# A fitted model's guesses for known or invented materials (not simulated directly)

ML-HSE06 predicts that a (110) slab of Li(PO4)F in C2/c (from the bulk band edges) has a VBM depth below vacuum of 9.7 eV.
ML-HSE06 predicts that the (11-20) surface of CuCoCrF6 in P-31c (from the bulk band edges) has a VBM depth below vacuum of 6.0 eV.